Estimates, from a fitted model

compound | ML-estimated band gap energy [eV]
Rb₂CdS₀.₁Se₁.₉O₆: 4.77
TaAg2HO4: 2.93
GaP₀.₆₈Sb₀.₃₂: 1.69
Ge₀.₈₁Si₀.₁₉Se₂: 2.23
Li₂Mg(TiO₃)₂: 4.00
Mn₀.₁₁Zn₀.₈₉SiN₂: 4.00
Na₀.₅Tl₀.₅BiSeS: 0.67
NaGdMnSe₃: 2.03